Estimated by a model fitted to DFT

* monoclinic TiO(201̄)/bcc Na(110) junction: estimated r²SCAN+rVV10 work per unit area to separate the interface into two free surfaces 0.8 J/m^2
* InSe(0001) [P6̄m2]/chalcopyrite CaGeN₂(110) junction: estimated r²SCAN+rVV10 work per unit area to separate the interface into two free surfaces 0.4 J/m^2